Estimates, from a fitted model

Columns: ML-estimated electrical resistivity [μΩ cm]; ML-estimated atomic volume Ω [Å³/atom]
Zr3Mg4Ge4 = 53, 19.05
AsNbSn [P4/nmm, No. 129] = 221, 19.19
KOs2S6 = 238, 20.4
Ru4Rh2O [Fd-3m] = 26.5, 13.10
Hf5Ge2.4P0.6 = 115, 18.61
CoGeTi = 143, 13.88
Fe3La = 144, 17.11
Ce2.99Gd0.01InO0.87 = 69, 25.6